Machine-learning estimates, not calculations

At the ML-predicted r2SCAN+rVV10 level, Ia-3 La₂O₃ (110) on top of Fm-3m K₂Te (110) shows a work of separation of 0.7 J/m2.

At the ML-predicted r2SCAN+rVV10 level, P6/mmm ScB₂ (10-11) on top of Pnma PtGe (011) shows a work of separation of 2.4 J/m2.

According to ML-predicted r2SCAN+rVV10, Fdd2 Ba₃P₄ (100) on top of P4mm PbTiO₃ (100) has a work of separation of 0.9 J/m2.

According to ML-predicted r2SCAN+rVV10, P6₃mc ZnO (10-10) on top of R-3m RbErO₂ (0001) has a work of separation of 0.4 J/m2.

At the ML-predicted r2SCAN+rVV10 level, P4/mbm YB4(100) on P-3m1 CaMg2N2(0001) (remark: this method failed a lab check: work of separation) shows a work of separation of 1.2 J/m2.

At the ML-predicted r2SCAN+rVV10 level, Fm-3m ThN(100) on P63/mmc V2AlC(0001) shows a work of separation of 2.7 J/m2.

At the ML-predicted r2SCAN+rVV10 level, P-3m1 PdTe2(0001) on P4mm BaTiO3(100) (remark: this method failed a lab check: work of separation) shows a work of separation of 0.5 J/m2.

At the ML-predicted r2SCAN+rVV10 level, I4/mcm Zr₂Ni (211) on top of I4/mmm NbGa₃ (101) shows a work of separation of 3.6 J/m2.

According to ML-predicted r2SCAN+rVV10, Pm-3m YZn(100) on I-43d Sc4C3(110) (remark: this method failed a lab check: work of separation) has a work of separation of 2.3 J/m2.

At the ML-predicted r2SCAN+rVV10 level, P-4m2 AlInAs₂ (100) [zincblende (110)] on top of Fm-3m Cs₂SnCl₆ (110) shows a work of separation of 0.3 J/m2.

At the ML-predicted r2SCAN+rVV10 level, P-6m2 NbN (10-10) on top of P6₂22 NbGe₂ (10-10) shows a work of separation of 2.1 J/m2.

According to ML-predicted r2SCAN+rVV10, Immm Ti₃B₄ (001) on top of Pmc2₁ ScAlN₂ (010) [wurtzite (10-10)] (remark: this method failed a lab check: work of separation) has a work of separation of 2 J/m2.

At the ML-predicted r2SCAN+rVV10 level, P-3m1 Ta₂C (10-10) on top of Pnma TiSi (210) shows a work of separation of 4.9 J/m2.

At the ML-predicted r2SCAN+rVV10 level, the Al₃Sc (111)/S-terminated Ti₂SC (0001) interface (remark: this method has passed no lab check, and failed one on pairs that react) shows a work of separation of 1.9 J/m2.

At the ML-predicted r2SCAN+rVV10 level, Fm-3m Pt(111) on Fm-3m InTe(111) shows a work of separation of 2.5 J/m2.

At the ML-predicted r2SCAN+rVV10 level, P4/mmm Ba2Nb5O9(001) on C2/m Al2O3(100) (remark: this method failed a lab check: work of separation) shows a work of separation of 1.5 J/m2.

At the ML-predicted r2SCAN+rVV10 level, I4/mmm MoSi₂ (101) on top of R-3m RbLuS₂ (10-14) (remark: this method failed a lab check: work of separation) shows a work of separation of 0.7 J/m2.

According to ML-predicted r2SCAN+rVV10, Pmmn RuB2(001) on P6/mmm HfB2(10-11) has a work of separation of 3.8 J/m2.

According to ML-predicted r2SCAN+rVV10, Pn-3m Cu2O(110) on I4/mmm SnF4(001) has a work of separation of 0.7 J/m2.

According to ML-predicted r2SCAN+rVV10, Fm-3m PtSn₂ (110) on top of P-4m2 Ga₂AsP (100) [zincblende (110)] (remark: this method failed a lab check: work of separation) has a work of separation of 0.9 J/m2.

According to ML-predicted r2SCAN+rVV10, I4/mcm Cr₅B₃ (001) on top of P4/mmm FePt (001) has a work of separation of 6.6 J/m2.

At the ML-predicted r2SCAN+rVV10 level, P63/mmc Pt2Si3(0001) on I4/mcm Ta5Ge3(110) shows a work of separation of 3.7 J/m2.

At the ML-predicted r2SCAN+rVV10 level, P4₂/mnm IrO₂ (100) on top of P-3m1 Ta₂C (01-11) shows a work of separation of 4.4 J/m2.

According to ML-predicted r2SCAN+rVV10, P-3m1 Ta2C(0001) on I4/mcm CoSn2(100) has a work of separation of 3.2 J/m2.

According to ML-predicted r2SCAN+rVV10, Pm-3m BaMoO3(111) on R-3m YOF(0001) (remark: this method failed a lab check: work of separation) has a work of separation of 0.9 J/m2.

At the ML-predicted r2SCAN+rVV10 level, P4/mbm YB₄ (100) on top of P4/nmm InBi (001) shows a work of separation of 1.4 J/m2.

According to ML-predicted r2SCAN+rVV10, Fm-3m TmN (100) on top of Pa-3 MgTe₂ (110) has a work of separation of 0.8 J/m2.

At the ML-predicted r2SCAN+rVV10 level, Fm-3m Al (110) on top of I4/mcm Ta₂B (001) shows a work of separation of 3.6 J/m2.

At the ML-predicted r2SCAN+rVV10 level, P-3m1 SiTe₂ (0001) on top of P4/nmm CuMnAs (001) shows a work of separation of 1.6 J/m2.

According to ML-predicted r2SCAN+rVV10, Fm-3m ScSe (100) on top of Fm-3m Ir (110) has a work of separation of 3.4 J/m2.

At the ML-predicted r2SCAN+rVV10 level, Pnma NiGe (101) on top of Fm-3m Pd (110) shows a work of separation of 3.9 J/m2.

According to ML-predicted r2SCAN+rVV10, P6/mmm NbAu₂ (10-10) on top of Fd-3m YIr₂ (110) has a work of separation of 4.9 J/m2.